Surrogate-model predictions

Within surrogate r²SCAN+rVV10, LuNiSb(110) on a CuGaSe₂(101) substrate is found to have an ideal work of separation of 1.45 J/m^2.
Nb₃Ge(100) on a SmSF(001) substrate was studied in surrogate r²SCAN+rVV10 (remark: this method failed a lab check: work of separation), where its ideal work of separation equals 2.02 J/m^2.
SmRh(110) on a Fe₃Al(110) substrate was studied in surrogate r²SCAN+rVV10, where its ideal work of separation equals 3.12 J/m^2.
Within surrogate r²SCAN+rVV10, AlB2-type YSi₂(112̄0) on an InSiTe₃(0001) substrate (remark: this method failed a lab check: work of separation) is found to have an ideal work of separation of 0.71 J/m^2.
Within surrogate r²SCAN+rVV10, Sc₂O₂S(0001) on a CdCN₂(011̄2) substrate is found to have an ideal work of separation of 0.62 J/m^2.
Fd-3m TiW(110) [bcc (110)] on F-43m AlP(110) was studied in surrogate r²SCAN+rVV10 (remark: this method failed a lab check: work of separation), where its ideal work of separation equals 2.7 J/m^2.
Cr₂AlC(101̄0) on an InN(112̄0) substrate was studied in surrogate r²SCAN+rVV10 (remark: this method failed a lab check: work of separation), where its ideal work of separation equals 1.79 J/m^2.
Within surrogate r²SCAN+rVV10, AlSb(110) on a CdSnAs₂(110) substrate is found to have an ideal work of separation of 1.49 J/m^2.